Surrogate-model predictions

crystal; space group; system; functional; remark; result
sapphire (Al2O3); -; C_O-O_i pair; ML-HSE06; shallow levels aren't counted; transition level above valence band (+6/+4) 0.3 eV
monoclinic HfO2; -; Ta occupying one Hf site next to Fe on the Hf sublattice; surrogate HSE06; shallow levels aren't counted; ε(-1/-2) − E_V 5.04 eV
wurtzite GaN; P63mc; Fe atom occupying a Ga site next to interstitial Na; surrogate HSE06; shallow levels aren't counted; energy of the +1/0 transition above the valence band top 2.04 eV